Estimated by a model fitted to DFT

ML-predicted HSE06 gives Ga occupying one Zn site in the first coordination shell of Hf substituting for Zn in cubic ZnSe (remark: shallow levels aren't counted) a ε(+3/+1) referenced to the valence band edge of 1.61 eV.
ML-HSE06 gives a complex of a Ti atom occupying a Si site and an extra, interstitial Li atom in 4H-SiC [P63mc] (remark: shallow levels aren't counted) a transition level above valence band (+1/0) of 2.36 eV.
ML-estimated HSE06 gives interstitial N directly beside the Zn_Cd substitutional defect in zinc-blende CdTe (remark: shallow levels aren't counted) an energy of the +1/0 transition above the valence band top of 0.44 eV.
ML-estimated HSE06 gives Ti at a site normally held by Mg immediately neighbouring the Co_i defect in rock-salt MgO (remark: shallow levels aren't counted) a +1/0 level relative to the VBM of 5.35 eV.